## AgBaCl₅K₂ (No. 36)
ML-r2SCAN+rVV10 results
predicted smallest valence-to-conduction band separation at the same k-point: 3.5 eV

## C₁₂H₉ClLi₄Pt (No. 15)
ML-r2SCAN+rVV10 results
predicted smallest valence-to-conduction band separation at the same k-point: 2.5 eV

## Ga₂O₅Sb (No. 7)
ML-r2SCAN meta-GGA results
predicted smallest valence-to-conduction band separation at the same k-point: 2.1 eV

## Bi2TeRuSe2S2 (P-1)
ML-r2SCAN+rVV10 results
predicted smallest valence-to-conduction band separation at the same k-point: 0.7 eV

## Zn9Te7Se2 (F-43m)
ML-HSE06 hybrid DFT results
predicted smallest valence-to-conduction band separation at the same k-point: 1.9 eV

## CdCl₄Li₂ (No. 111)
ML-r2SCAN meta-GGA results
predicted smallest valence-to-conduction band separation at the same k-point: 4.6 eV

## F₅Fr (No. 15)
ML-HSE06 hybrid DFT results
predicted smallest valence-to-conduction band separation at the same k-point: 3.3 eV

## Mg₄S₃Te (No. 217)
ML-HSE06+D3 results
predicted smallest valence-to-conduction band separation at the same k-point: 3.2 eV

## As₂KScSe₇ (No. 5)
ML-HSE06 hybrid DFT results
predicted smallest valence-to-conduction band separation at the same k-point: 1.9 eV

## Br₈CaK₃Na₃ (No. 166)
ML-HSE06 hybrid DFT results
predicted smallest valence-to-conduction band separation at the same k-point: 5.6 eV

## Ba₃Hf₂O₇ (No. 139)
ML-r2SCANh results
predicted smallest valence-to-conduction band separation at the same k-point: 5.2 eV

## Ba₂Fr₂GeP₂Se₉ (No. 11)
ML-HSE06 hybrid DFT results
predicted smallest valence-to-conduction band separation at the same k-point: 2.4 eV